Neural-network predictions for possibly hypothetical materials:

1. a-Al₂O₃ covered by crystalline Ta₃NbC₄, interfacial oxygen 4.5 nm⁻²: ML-r²SCAN (remark: a learned potential made the glass) ideal work of separation with unrelaxed surfaces 2.48 J/m^2
2. a-ZrO₂ covered by MoTa, interfacial oxygen 2 nm⁻²: ML-r²SCAN (remark: a learned potential made the glass) ideal work of separation with unrelaxed surfaces 3.40 J/m^2
3. a-HfO₂ covered by crystalline WAlC₂, interfacial oxygen 2 nm⁻²: ML-r²SCAN (remark: a learned potential made the glass) ideal work of separation with unrelaxed surfaces 3.20 J/m^2
4. a-Al₂O₃ covered by crystalline Zr₃WN₄: ML-r²SCAN (remark: a learned potential made the glass) ideal work of separation with unrelaxed surfaces 1.18 J/m^2
5. a-ZrO₂ covered by crystalline VN, interfacial oxygen 4.5 nm⁻²: ML-r²SCAN (remark: a learned potential made the glass) ideal work of separation with unrelaxed surfaces 3.84 J/m^2
6. a-SiO₂ covered by OsAl: ML-r²SCAN (remark: a learned potential made the glass) ideal work of separation with unrelaxed surfaces 0.96 J/m^2
7. a-Al₂O₃ covered by crystalline AlRh, interfacial oxygen 4.5 nm⁻²: ML-r²SCAN (remark: a learned potential made the glass) ideal work of separation with unrelaxed surfaces 3.18 J/m^2
8. Hf3W on amorphous HfO2: ML-r²SCAN (remark: a learned potential made the glass) ideal work of separation with unrelaxed surfaces 3.78 J/m^2
9. crystalline Au3Ta on amorphous HfSiO4 with 7 O/nm² between them: ML-r²SCAN (remark: a learned potential made the glass) ideal work of separation with unrelaxed surfaces 2.13 J/m^2
10. a-ZrO₂ covered by crystalline NbZrN₂: ML-r²SCAN (remark: a learned potential made the glass) ideal work of separation with unrelaxed surfaces 2.41 J/m^2
11. a-HfO₂ covered by WAl: ML-r²SCAN (remark: a learned potential made the glass) ideal work of separation with unrelaxed surfaces 2.22 J/m^2
12. a-HfSiO₄ covered by crystalline TaYN₂, interfacial oxygen 4.5 nm⁻²: ML-r²SCAN (remark: a learned potential made the glass) ideal work of separation with unrelaxed surfaces 3.24 J/m^2
13. a-HfO₂ covered by crystalline Pt₃ZrN₄, interfacial oxygen 7 nm⁻²: ML-r²SCAN (remark: a learned potential made the glass) ideal work of separation with unrelaxed surfaces 3.42 J/m^2
14. a-HfO₂ covered by crystalline Pd: ML-r²SCAN (remark: a learned potential made the glass) ideal work of separation with unrelaxed surfaces 1.11 J/m^2
15. a-HfO₂ covered by crystalline TaWN₂: ML-r²SCAN (remark: a learned potential made the glass) ideal work of separation with unrelaxed surfaces 1.36 J/m^2
16. Mo3Lu on amorphous Al2O3 with 4.5 O/nm² between them: ML-r²SCAN (remark: a learned potential made the glass) ideal work of separation with unrelaxed surfaces 2.98 J/m^2
17. a-Al₂O₃ covered by Zr₃Hf, interfacial oxygen 2 nm⁻²: ML-r²SCAN (remark: a learned potential made the glass) ideal work of separation with unrelaxed surfaces 3.32 J/m^2
18. a-HfSiO₄ covered by Mg₃Nb: ML-r²SCAN (remark: a learned potential made the glass) ideal work of separation with unrelaxed surfaces 1.34 J/m^2
19. a-Al₂O₃ covered by Bi₃Zr: ML-r²SCAN (remark: a learned potential made the glass) ideal work of separation with unrelaxed surfaces 0.42 J/m^2
20. crystalline TaMg on amorphous ZrO2: ML-r²SCAN (remark: a learned potential made the glass) ideal work of separation with unrelaxed surfaces 3.18 J/m^2
21. crystalline Nb3HfN4 on amorphous ZrO2: ML-r²SCAN (remark: a learned potential made the glass) ideal work of separation with unrelaxed surfaces 2.34 J/m^2
22. a-HfSiO₄ covered by Si₃Al: ML-r²SCAN (remark: a learned potential made the glass) ideal work of separation with unrelaxed surfaces 1.50 J/m^2
23. a-ZrO₂ covered by GaW, interfacial oxygen 7 nm⁻²: ML-r²SCAN (remark: a learned potential made the glass) ideal work of separation with unrelaxed surfaces 2.60 J/m^2
24. Ti3In on amorphous Al2O3 with 7 O/nm² between them: ML-r²SCAN (remark: a learned potential made the glass) ideal work of separation with unrelaxed surfaces 2.26 J/m^2
25. largely disordered NiSc on amorphous Al2O3: ML-r²SCAN (remark: a learned potential made the glass) ideal work of separation with unrelaxed surfaces 4.17 J/m^2
26. a-ZrO₂ covered by ReZr: ML-r²SCAN (remark: a learned potential made the glass) ideal work of separation with unrelaxed surfaces 3.93 J/m^2
27. a-ZrO₂ covered by Pt₃Cu, interfacial oxygen 4.5 nm⁻²: ML-r²SCAN (remark: a learned potential made the glass) ideal work of separation with unrelaxed surfaces 2.27 J/m^2
28. a-SiO₂ covered by Bi₃Ru: ML-r²SCAN (remark: a learned potential made the glass) ideal work of separation with unrelaxed surfaces 0.04 J/m^2
29. a-ZrO₂ covered by crystalline Ru₃Ta, interfacial oxygen 7 nm⁻²: ML-r²SCAN (remark: a learned potential made the glass) ideal work of separation with unrelaxed surfaces 2.73 J/m^2
30. crystalline Ta3NbC4 on amorphous HfSiO4: ML-r²SCAN (remark: a learned potential made the glass) ideal work of separation with unrelaxed surfaces 1.20 J/m^2
31. CrFe on amorphous ZrO2: ML-r²SCAN (remark: a learned potential made the glass) ideal work of separation with unrelaxed surfaces 3.01 J/m^2
32. Ru3Mo on amorphous HfO2: ML-r²SCAN (remark: a learned potential made the glass) ideal work of separation with unrelaxed surfaces 2.21 J/m^2